ML estimates:

orthorhombic calcium gold germanide (CaAu2Ge) [Cmcm] was studied in ML-r2SCAN meta-GGA, where its formation energy equals -0.54 eV atom⁻¹.
monoclinic Sr24La4Ga2As14SeN2 [C2/m] was studied in ML-r2SCAN+rVV10, where its formation energy equals -1.28 eV atom⁻¹.
cubic ScSb3S6 [Pn-3] was studied in ML-r2SCAN+rVV10, where its formation energy equals -0.75 eV atom⁻¹.
Within ML-r2SCAN meta-GGA, Sc5AgIn4 [P4/mmm] is found to have a formation energy of -0.48 eV atom⁻¹.